These calculated values have been blurred a little, so none is exact

β-Si3N4, 1NN complex of O on the N sublattice with a vacancy left by a missing N atom by approximate HSE06 (remark: the host may rearrange around O_N(0)) → binding energy for all-neutral constituents 2.67 eV
polar orthorhombic HfO2, C substituting for O immediately neighbouring a single H interstitial by approximate HSE06 (remark: the host may rearrange around C_O–H_i(+7); C_O–H_i(+7) may not be converged; C_O–H_i(+5) may not be converged) → (+7/+5) level measured from the valence band maximum 1.79 eV
c-In2O3, nearest-neighbour pair of F at a site normally held by O and the F_O substitutional defect by approximate HSE06 → binding energy (positive if they attract) (F_O(+1) + F_O(+1) → F_O–F_O(+2)) -0.33 eV
rhombohedral LaAlO3, first-neighbour pair formed by F occupying one O site and Hf at a site normally held by Al by approximate HSE06 → transition level above valence band (+2/+1) 5.13 eV
monoclinic Ga2O3, Zn on the Ga site beside substitutional Cl on the O sublattice by approximate HSE06 → association energy for Cl_O(+1) + Zn_Ga(0) → Cl_O–Zn_Ga(+1) 0.21 eV
4H-SiC, Ga on Si's site next to Ge on Si's site by approximate HSE06 → binding energy of the neutral pair -0.56 eV
sapphire (Al2O3), F_O-Zn_Al pair by approximate HSE06 → transition level above valence band (+1/0) 0.54 eV
Hf0.5Zr0.5O2 in hafnia's polar orthorhombic form, with Hf and Zr in alternate (001) planes, W-on-Hf substitution with the Mg-on-Hf substitution as its nearest neighbour by approximate HSE06 → binding energy (positive if they attract) (Mg_Hf(-2) + W_Hf(0) → Mg_Hf–W_Hf(-2)) 0.31 eV